Estimates for ideal, clean interfaces

crystal  method  remark  ideal work of separation (W_sep) [J m-2]
hexagonal Co(0001) with a SrSn(001) overlayer  ML-estimated r2SCAN+rVV10  -  1.89
Im-3m Cr(100) on Pnnm In4Se3(010)  ML-estimated r2SCAN+rVV10  this method failed a lab check: work of separation  1.16
P63/mcm Zr5Al3C(0001) on P63/mcm Zr5Si3(0001)  ML-estimated r2SCAN+rVV10  -  4.1
TaP(001) with a LaPd₃(100) overlayer  ML-estimated r2SCAN+rVV10  -  4.38
I41/a CaZnF4(101) on Fddd SrN6(113)  ML-estimated r2SCAN+rVV10  -  0.97
ZnV₂O₆(101̄) with a Nb₂Se(100) overlayer  ML-estimated r2SCAN+rVV10  this method failed a lab check: work of separation  2.35
SrGa₄(103) with a Zr₂Si(101) overlayer  ML-estimated r2SCAN+rVV10  -  2.32
SiGe(110) with a tetragonal BaTiO₃(100) overlayer  ML-estimated r2SCAN+rVV10  -  1.12